- ML BiOI in contact with As (01$\bar{1}$2): ML-r2SCAN+rVV10 unrelaxed separation energy per unit area 0.27 J m-2
- ML Sb$_2$Te$_3$ in contact with VTe$_2$: ML-r2SCAN+rVV10 unrelaxed separation energy per unit area 0.27 J m-2
- ML α-In$_2$Se$_3$ (tetrahedral In down) in contact with NbSe$_2$: ML-r2SCAN+rVV10 unrelaxed separation energy per unit area 0.24 J m-2
- ML GaS in contact with RhTe$_2$: ML-r2SCAN+rVV10 unrelaxed separation energy per unit area 0.24 J m-2
- ML ZrSe$_2$ in contact with Nb$_2$CS$_2$: ML-r2SCAN+rVV10 unrelaxed separation energy per unit area 0.27 J m-2
- monolayer ZrS3 on TaN(110): ML-r2SCAN+rVV10 unrelaxed separation energy per unit area 4.91 J m-2
- ML SnS in contact with Ni (111): ML-r2SCAN+rVV10 unrelaxed separation energy per unit area 1.68 J m-2
- ML HfSe$_2$ in contact with Cu$_3$Au (111): ML-r2SCAN+rVV10 unrelaxed separation energy per unit area 0.75 J m-2
- ML ZrS$_2$ in contact with Rh (111): ML-r2SCAN+rVV10 unrelaxed separation energy per unit area 1.92 J m-2
- ML α-In$_2$Se$_3$ (tetrahedral In down) in contact with NiAl (110): ML-r2SCAN+rVV10 unrelaxed separation energy per unit area 0.34 J m-2
- monolayer WSi2N4 on WSi2(110): ML-r2SCAN+rVV10 unrelaxed separation energy per unit area 0.38 J m-2
- monolayer ZrS2 on HfTe2: ML-r2SCAN+rVV10 unrelaxed separation energy per unit area 0.23 J m-2
- monolayer WSSe (Se side down) on Fe(100): ML-r2SCAN+rVV10 unrelaxed separation energy per unit area 0.92 J m-2
- ML HfSe$_2$ in contact with RhTe$_2$: ML-r2SCAN+rVV10 unrelaxed separation energy per unit area 0.28 J m-2
- ML α-In$_2$Se$_3$ (octahedral In down) in contact with Rh (100): ML-r2SCAN+rVV10 unrelaxed separation energy per unit area 3.63 J m-2
- ML SnO in contact with Au (110): ML-r2SCAN+rVV10 unrelaxed separation energy per unit area 1.25 J m-2